# Machine-learning estimates for materials that may not exist

## glassy calcium-hafnium-lanthanum-tantalum (82 at.% Ca, 8 at.% Hf, 6 at.% La and 4 at.% Ta)
ML-DFT (r2SCAN) results
remark: a learned potential made the glass; the modulus is about 15% above a fully relaxed glass's
modulus of elasticity in tension: 19 GPa

## glassy iron-nickel-tantalum (69 at.% Fe, 24 at.% Ni and 7 at.% Ta)
ML-DFT (r2SCAN) results
remark: a learned potential made the glass; the modulus is about 15% above a fully relaxed glass's
modulus of elasticity in tension: 147 GPa

## Ca/P-doped SiO2 glass (17 cation % Ca and 4 cation % P)
ML-r2SCAN+rVV10 results
remark: a learned potential made the glass
modulus of elasticity in tension: 64 GPa

## amorphous Ta47Lu39Al14 oxide
ML-r2SCAN+rVV10 results
remark: a learned potential made the glass
modulus of elasticity in tension: 108 GPa

## silicon-arsenic glass (21 at.% Si and 79 at.% As)
ML-r2SCAN+rVV10 results
remark: a learned potential made the glass
modulus of elasticity in tension: 33 GPa

## Si16.7Nb11.3Zr1.9Ti1.6O68.6 glass
ML-r2SCAN+rVV10 results
remark: a learned potential made the glass
modulus of elasticity in tension: 62 GPa

## Si28.9Ba13O32.5N25.6 glass
ML-r2SCAN+rVV10 results
remark: a learned potential made the glass
modulus of elasticity in tension: 83 GPa

## amorphous Ni55N45
ML-DFT (r2SCAN) results
remark: a learned potential made the glass; the modulus is about 15% above a fully relaxed glass's
modulus of elasticity in tension: 102 GPa